Machine-learning estimates, not calculations

When a single Ti atom replacing Zr and the In_Zr substitutional defect side by side in monoclinic ZrO2 [P21/c] is calculated with ML-estimated HSE06, the binding energy of the pair in charge state -2 is -0.13 eV.
When the Cd_La substitutional defect next to the Cl_O substitutional defect in hexagonal La2O3 is calculated with ML-HSE06, the fixed-charge binding energy (q = +2) is 1.19 eV.
We ran ML-HSE06 on a complex of Li in place of one Hf atom and a missing Hf atom in polar orthorhombic HfO2 [Pca21] and found that its energy lowering upon pairing, Li_Hf(-1) + v_Hf(0) → Li_Hf–v_Hf(-1) is 1.58 eV.
We ran surrogate HSE06 on a nearest-neighbor pair of an Y_Si substitution and Nb replacing a Si atom in α-quartz SiO2 and found that its binding energy (positive if they attract) (Nb_Si(+1) + Y_Si(-1) → Nb_Si–Y_Si(0)) is 1.33 eV.
When a complex of copper substituting for oxygen and indium in place of one copper atom in cuprite Cu2O is calculated with surrogate HSE06 (remark: shallow levels aren't counted), the +3/+2 charge-state transition energy above the VBM is 0.28 eV.
We ran ML-predicted r2SCAN on Mn migration by the interstitial mechanism in CdTe [F-43m] (zinc-blende, charge +2) and found that its diffusion barrier is 0.58 eV.
When one Sb atom in place of a host Si atom and one Li atom in an interstitial position on neighbouring sites in diamond cubic Si [Fd-3m] is calculated with estimated HSE06, the energy released by the reaction Sb_Si(+1) + Li_i(+1) + 2 e⁻ → Sb_Si–Li_i(0) is -0.1 eV.
We ran ML-estimated HSE06 on substitutional Sn on the C sublattice paired with an extra, interstitial O atom in diamond and found that its binding energy associated with Sn_C(0) + O_i(-2) → Sn_C–O_i(-2) is 1.41 eV.